# Estimates from a network trained on simulations for real and hypothetical materials

[ML-HSE] CsCuO4V (P312, No. 149): electronic permittivity = 3.19
[ML-r²SCAN] Cu2Hg3S4 (P21/c, No. 14): electronic permittivity by r2SCAN = 10.3